| Compound | Symmetry | Case | Functional | Remark | Result |
|---|---|---|---|---|---|
| Na4Sc3Cd3InS14 | R-3m | - | ML-r²SCAN | - | heat of formation -1.24 eV per atom |
| ZnPd3 | Pm-3m | Pd vacancy migration, path: the easiest | ML-r2SCAN on a learned potential's paths | - | barrier height for migration 0.84 eV |
| Pmc21 ScAlN2(010) [wurtzite (10-10)] on F-43m AlSb(110) | - | - | ML-r2SCAN+rVV10 with HSE06 band edges | - | valence band offset ΔEv (positive if lower in AlSb) -2.04 eV |
| Ge/Si0.78125Ge0.125Sn0.09375, pseudomorphic on Ge(110) | - | - | ML-HSE06 with spin–orbit coupling | this method failed a lab check | conduction band offset ΔEc (positive if lower in Ge) -0.26 eV |
| a-(ZnO)0.717(Ta2O5)0.156(SnO2)0.127 | - | - | ML-r²SCAN | a learned potential made the glass | total dielectric constant (electronic + ionic) 16.1 |
| NbAs(001)/NaBr(100) junction | - | - | ML-r2SCAN+rVV10 | this method failed a lab check | W_sep 0.68 J/m2 |
| Fm-3m GdSb(100) on Fm-3m MgS(100) | - | - | ML-r2SCAN+rVV10 with HSE06 band edges | this method failed a lab check; 4f levels left out | ΦBn 1.49 eV |
| non-crystalline 90.4SiO2·8.1ZrO2·1.5La2O3 | - | - | ML-r2SCAN with HSE06's shift | a learned potential made the glass; this method failed a lab check | predicted optical band gap Eg from the Tauc plot 6.24 eV |
| Zr2ZnAgPt3 | Cmcm | - | ML-r²SCAN | - | ħω_p 3.60 eV |
| perovskite-type rubidium tantalate | - | - | ML-HSE | - | heat of formation -2.65 eV per atom |
| Ba5SrSe2O12 | P-1 | - | ML-r2SCAN+rVV10 | - | G-modulus 36.8 GPa |
| InVO4 | P2/c | Si on V's site | ML-r2SCAN with HSE06 band edges | further charges may be stable | (-/0) level relative to the valence band maximum 0.96 eV |
| Fm-3m Rb2PbCl6(110) on P-4m2 AlInAs2(100) [zincblende (110)] | - | - | ML-r2SCAN+rVV10 with HSE06 band edges | - | valence band offset ΔEv (positive if lower in AlInAs2) -2.19 eV |
| a-Al0.77Zr0.23O1.362N0.168 | - | - | ML-r2SCAN+rVV10 | a learned potential made the glass | density ρ 3.81 g/cc |
| Ta4GaCu4NiP11 | R3m | - | ML-r²SCAN | - | G-modulus 65 GPa |
| Ca3Rh2P2 | Pbcm | - | ML-r²SCAN | - | heat of formation -1.08 eV per atom |